Machine-learning estimates, not calculations

Task: estimate the ML-estimated HSE06 result for the N_i-Li_i associate in 4H-SiC [P63mc].
Answer: E_bind for (Li_i-N_i)• formed from Li_i• + N_i× (positive if bound) 0.97 eV

Q: What does ML-predicted HSE06 give for the V_Hf-Lu_Hf associate in baddeleyite-type HfO2 (remark: shallow levels aren't counted)?
A: The transition level ε(-1/-3) measured from the VBM is 2.18 eV.